Rough figures, taken from calculations and perturbed at random

[approximate HSE06 hybrid DFT] o-HfO₂ (space group Pca2₁), nearest-neighbor Sr_{Hf}–Ti_{Hf} pair: pair binding energy (> 0 is attractive) for EF at midgap = 0.49 eV